Output of a DFT surrogate for materials that may not exist (not calculations):

We ran an ML model of the study of adsorption in HSE06+D4 (starting from r²SCAN's structures) on the (001) Al$_7$Ga$_3$Hf$_2$In$_2$ surface (I4mm, #107) and found that its HSE06-D4 E$_{ad}$ of H is 0.09 eV.

When the (100) Ge$_4$OsPd$_{11}$ surface (P1, #1) is calculated with ML-RPBE, the DFT (RPBE) adsorption energy for O* is 1.10 eV.

When the (011) surface of Cr2NiPt5 (Pbam) is calculated with ML-RPBE, the DFT (RPBE) adsorption energy for O* is 0.00 eV.

We ran ML-r2SCAN on the (10$\bar{1}$1) AlIr$_3$NiSi$_3$ surface (R3, #146) and found that its ΔE_CO* (r2SCAN) is -2.07 eV.

We ran an ML model of the study of adsorption in HSE06+D4 (starting from r²SCAN's structures) on the (310) Ge$_4$Pt$_8$Sr$_7$ surface (I422, #97) and found that its HSE06-D4 adsorption energy of NH$_3$ is -1.02 eV.

When the (100) S$_4$Sc$_2$Zn surface (Pnma, #62) is calculated with ML-r2SCAN, the r2SCAN-calculated hydrogen adsorption energy ΔE_H is 0.88 eV.

We ran ML-RPBE on the (001) O$_3$SrTi$_2$ surface (C2, #5) and found that its DFT (RPBE) adsorption energy for N* is -0.62 eV.

When the (111) IrRh$_3$ surface (Pm$\bar{3}$m, #221) is calculated with ML-r2SCAN, the r2SCAN-calculated hydrogen adsorption energy ΔE_H is -0.64 eV.

When the (0001) CCrIn$_2$Ti$_4$ surface (P$\bar{3}$m1, #164) is calculated with ML-RPBE, the DFT (RPBE) adsorption energy for H* is -1.20 eV.

We ran an ML model of the study of adsorption in HSE06 (starting from r²SCAN+rVV10's structures) on the (110) Ir surface (Im$\bar{3}$m, #229) and found that its E$_{ads}$ of CO (HSE06) is -2.19 eV.

When the (101) AuPd$_{14}$Sn surface (P4/mmm, #123) is calculated with ML-r2SCAN, the ΔE_CO* (r2SCAN) is -2.16 eV.

When the (102) BeIrTa$_2$ surface (P4/mmm, #123) is calculated with ML-r2SCAN, the r2SCAN-calculated chlorine adsorption energy ΔE_Cl is -2.47 eV.

We ran ML-r2SCAN on the (101) GaLi$_3$Pd$_2$ surface (I4$_1$/amd, #141) and found that its ΔE_CO* (r2SCAN) is -1.26 eV.

When the (20$\bar{1}$) Fe$_2$Mn$_5$ surface (C2/c, #15) is calculated with ML-RPBE, the DFT (RPBE) adsorption energy for O* is -1.26 eV.

When the (011) AuEu$_2$Ge$_3$ surface (Fmmm, #69) is calculated with an ML model of the study of adsorption in HSE06+D4 (starting from r²SCAN's structures), the HSE06-D4 adsorption energy of H$_2$O is -0.83 eV.

We ran ML-RPBE on the (011) B$_2$HfTe surface (Amm2, #38) and found that its RPBE adsorption energy of CO is -1.09 eV.